Properties predicted by machine learning for possibly hypothetical materials (not first-principles results)

ML-r2SCAN+rVV10 run on triclinic C20H32Cl2CuW4O12 (P-1, triclinic) finished: volume = 9.9 Å³/atom
ML-r²SCAN run on Hf2Mn4Te3W3O24 (P21/c) finished: estimated band gap with spin-orbit coupling = 1.5 eV
ML-r2SCAN with HSE06 band edges run on monoclinic Ge7Si9 (Pm, monoclinic), In substitutional on Ge (InGe) (remark: further charges may be stable) finished: transition level below conduction band (0/-1) = 0.9 eV
ML-r2SCAN+rVV10 run on orthorhombic LiGeSeS (Cmc2_1, orthorhombic), (010)-oriented surface, from the bulk band edges finished: electron affinity = 4.1 eV
ML-r²SCAN run on monoclinic Mg6Zr9Ga5Ag3Pt24 (C2/m, monoclinic) finished: hydrostatic bulk modulus = 168 GPa
ML-r²SCAN run on Sc2PtCo (I-42m) finished: interband ε2 (5 eV) = 12
ML-r2SCAN+rVV10 with HSE06 band edges run on P4/mbm Hf3Si2(100) on P42/mnm MgF2(110) (remark: this method failed a lab check) finished: hole barrier = 7.7 eV
ML-r²SCAN run on orthorhombic Y2Pt3Ge5 (Ibam, orthorhombic) finished: interband ε2 (0.5 eV) = 65
ML-r2SCAN+rVV10 run on tetragonal AgMg2AlS4 (I-42m, tetragonal) finished: distance to the next conduction band = 0.8 eV
ML-r²SCAN run on monoclinic Sr2Ir2Ga2B (C2/m, monoclinic) finished: estimated band gap with spin-orbit coupling = 0.0 eV
ML-r²SCAN run on monoclinic Sr3ZnMn3 (C2/m, monoclinic) finished: mean sound speed = 2.2 km/s
ML-r2SCAN+rVV10 shifted to the HSE06 gap run on monoclinic Cs2LaBiS4 (P2/m, monoclinic) finished: birefringence at 589 nm = 0.23